# Output of a DFT surrogate for possibly hypothetical materials (not calculations)

We ran ML-DFT-r2SCAN on AgV4B4 (I41/acd) and found that its lowest unscreened intraband plasma energy over electric-field directions is 2.22 eV.
We ran ML-r2SCAN+rVV10 and r2SCAN on SbOI2 (C2) and found that its absolute value of the hydrostatic piezoelectric charge coefficient is 27.82 pC/N.
We ran ML-DFT-r2SCAN on Ga₃Ir₂Sc₂ (C2/m, #12) and found that its DOS at E_F is 0.434 per eV per atom.
When Al₃Cu₁₁Ho₆Mn₆Si₈ (R3m, #160) is calculated with ML-DFT-r2SCAN (remark: 4f moments left out), the saturation magnetisation μ_0M_s is 0.004 T.
When F₆O₄SrZr₃ (Fm3̄m, #225) (at 300 K) is calculated with ML-DFT-r2SCAN, the percentage contribution of four-phonon processes to the scattering of heat-carrying phonons is 6.2.
We ran ML-r2SCAN+rVV10 shifted to the HSE06 gap on PS₆ScZr (C2/m, #12) and found that its direct optical absorption coefficient α at λ = 589 nm is 0.1 per μm.
When CaTa2Pd2Ru45Os6 (P-6m2) is calculated with ML-DFT-r2SCAN, the modulus of elasticity is 420 GPa.
We ran ML-DFT-r2SCAN on C₈Se₂₄Tc₄V₂₇ (Cmcm, #63) and found that its saturation magnetisation μ_0M_s is 0.002 T.
We ran ML-DFT-HSE06 on FGaO₄Se (C2/c, #15) and found that its estimated band gap including spin-orbit coupling is 4.97 eV.
We ran ML-DFT-r2SCAN on Ca₄CuGa (I4/mcm, #140) and found that its hyperbolic bandwidth is 0.000 eV.
When PRhTh (F4̄3m, #216) is calculated with ML-r2SCAN+rVV10 shifted to the HSE06 gap, the photon energy at which the direct absorption coefficient reaches 10 μm⁻¹ is 1.70 eV.
We ran ML-r2SCAN shifted to the HSE06 gap on CuO₃Pd₂ (R3̄m, #166) and found that its maximum theoretical PV efficiency for a 0.5-micrometer-thick absorber (direct absorption only) is 12.6 %.
When TaRu2Pt (P4/mmm) is calculated with ML-DFT-r2SCAN, the luminous transmittance T_lum for a 10 nm thin film is 10.6 %.
When CaF₂MnSb₂Zn₂ (P4/nmm, #129) is calculated with ML-DFT-r2SCAN, the D(E_F) with spin-orbit interaction is 0.118 per eV per atom.
We ran ML-DFT-r2SCAN on ZnNi3Sn5PdPt (Pmmm) and found that its ⟨ε_2^inter⟩ (800–2500 nm) is 38.2.
When a neutral v_Ta center in NiRh₂Ta (P4₂/mmc, #131) is calculated with ML-DFT-r2SCAN, the net moment change per monovacancy (ΔM_vac) is 0.636 μ_B.